Output of a DFT surrogate for materials that may not exist (not calculations):

According to ML-r2SCAN with HSE06 band edges, Cl on O's site in CaH2P2O7 [C2/c] (remark: further charges may be stable) has a (0/-1) level relative to the valence band maximum of 4.59 eV.
According to ML-r2SCAN+rVV10 with HSE06 band edges, the Cu_i defect in bismuth triiodide [P-31m] (remark: further charges may be stable) has a (+1/0) level relative to the valence band maximum of 2.32 eV.
At the ML-r²SCAN level, Au2PtAl2 [C2/m] shows a plasma energy ħω_p of 6.20 eV.
According to ML-HSE06, As25Si11Se33S31 glass (remark: a learned potential made the glass) has an estimated bandgap without tail states of 2.65 eV.